Estimates, from a fitted model

# ML-estimated band gap [eV]; ML-estimated shear modulus G [GPa]
KLiGdTaO$_{5}$, 4.78, 51
Na3BiS3 [Pna21], 2.11, 14.7
BiTeI$_{0.95}$Cl$_{0.05}$, 0.44, 10.4
Rb$_{2}$ZnCl$_{3}$Br, 5.48, 7.0
SrErO(AsO$_{4}$), 5.02, 49.3
Sn$_{0.001}$Te$_{0.999}$Se, 0.99, 14.3
RbCdScS3, 2.70, 20.8
CsSm7S11, 2.27, 32.3
Sr$_{2.91}$Ca$_{0.09}$TbRhO$_{6}$ [R$\bar{3}$c, no. 167], 2.45, 64
Li3MoO4F, 4.83, 28.1
CaNi$_{2}$O$_{2}$ [C2/c, no. 15], 1.29, 49.7
GdV$_{3}$(PbO$_{4}$)$_{3}$, 2.75, 28.8
Tb$_{4}$Se$_{3}$S$_{4}$, 1.47, 32.6
Cs$_{2}$Pd$_{3}$Se$_{4}$, 1.40, 7.5
In$_{0.1}$Al$_{0.44}$Sb$_{0.56}$P$_{0.9}$, 0.88, 31.6
Sr6Zn6TiS14, 2.33, 28.9
Ca3Ag2Si2Se8 [I-43d], 2.47, 20.2
Fe$_{4}$S$_{7}$C$_{6}$O$_{10}$, 3.15, 16.0
CaVAs2O8, 2.37, 44.8
O$_{6}$MnCl$_{8}$, 2.07, 6.5
Y2MgS4, 3.31, 24.2
GaGe$_{0.03}$Sb$_{0.97}$, 0.68, 32.8
HoInS2, 1.69, 24.8
BiSI$_{0.6}$Cl$_{0.4}$ [Pnma, no. 62], 1.65, 13.4
Ba$_{3}$Sb$_{1.8}$Bi$_{0.2}$S$_{7}$, 1.98, 17.0
lithium aluminum disulfide (LiAlS$_{2}$), 4.84, 23.4
Zn(BrO$_{3}$)$_{2}$, 4.87, 14.9
Cu$_{1.6}$Li$_{0.4}$SnS$_{3}$, 1.25, 24.3
Gd$_{0.2}$Al$_{0.8}$H$_{3}$, 4.12, 27.9
RbCu$_{2}$Br$_{3}$, 3.75, 7.9
La$_{0.2}$Y$_{0.8}$H$_{3}$, 2.40, 49.9
Ba$_{2}$LaBr$_{7}$, 5.51, 12.2